However they are worded, all statements below give machine-learned estimates of the named method's results, not calculations or measurements. Some random noise has been added.

The ML-estimated HSE06 prediction for the total binding energy of a monovacancy with one Ga and two Se substituted in its first shell in Si (remark: all defects neutral) is 7.09 eV.
The ML-estimated HSE06 neutral-pair binding energy for substitutional Li on the Ge site adjacent to one Nb atom in place of a host Si atom in SiGe, ordered as zinc blende (the real alloy is random) is 3.3 eV.
ML-estimated HSE06 puts the pair binding strength (energy by which the neutral pair lies below its separate neutral constituents) for a complex of Na at an interstitial site and an interstitial Pt atom at nearest-neighbour separation in silicon at 1.4 eV.
Result for a complex of one vacancy and two S and two As on adjoining lattice sites in Ge (Fd-3m), ML-estimated HSE06 level, total association energy (energy released when the vacancy and all dopants come together, all species neutral): about 7.4 eV.
Based on ML-estimated HSE06, the trap binding energy (last interstitial only, all species neutral, positive if trapped) for the complex formed when a single Pt interstitial joins a vacant site bordered by four Se in substitutional positions in Ge is estimated at 1.77 eV.
In the case of the F_i defect bound to the Mg3V cluster in germanium, the sequential binding energy (energy with which the preformed neutral cluster holds one further neutral interstitial) from ML-estimated HSE06 is about 4.2 eV.
Within the ML-estimated HSE06 approximation, the incremental interstitial binding energy for the complex formed when the W interstitial joins a vacancy whose nearest neighbours include three In in silicon (remark: all defects neutral) takes the value about 1.9 eV.
Note that the ML-estimated HSE06 interstitial binding energy (relative to the existing neutral cluster and a distant neutral interstitial, positive if bound) for a single Ti interstitial trapped by the Ge4V cluster in silicon is 2.95 eV.
The ML-estimated HSE06 prediction for the neutral complex binding energy of a single Nb interstitial and a single Cu atom replacing Ge on neighbouring sites in SiGe, ordered as zinc blende (the real alloy is random) is 2.07 eV.
Going by ML-estimated HSE06, the interstitial trapping energy for Cr at an interstitial site trapped by the Zn4V cluster in Si (remark: all defects neutral) should be 2.12 eV.
ML-estimated HSE06 puts the pair dissociation energy (energy needed to split the neutral pair into isolated neutral defects) for the nearest-neighbour configuration of one Cu atom in place of a host Ge atom and the Pd_Ge substitutional defect in SiGe at 0.46 eV.
The value we adopt for the ML-estimated HSE06 neutral binding energy (referenced to the two isolated neutral defects, positive if pairing is favoured) of F at a site normally held by Ge adjacent to substitutional Ba on the Si site in SiGe, ordered as zinc blende (the real alloy is random) is 3.9 eV.
Method: ML-estimated HSE06; property: neutral-state binding energy; structure: substitutional Ru on the Ge site as a nearest neighbour of Pt at an interstitial site in SiGe; value: 2.0 eV.
